Approximate values from a learned model (not simulated directly).

crystal, space group, theory, E_f [eV/atom]
K2Sr(O2)2, #122, ML-DFT (r2SCAN), -1.52
BaY2Se4, #166, ML-r2SCAN+rVV10, -2.22